Crystal; Space group; Functional; Heat of formation [eV/atom]
Ca₃Rh₁₃; Amm2; ML-DFT-r2SCAN; -0.2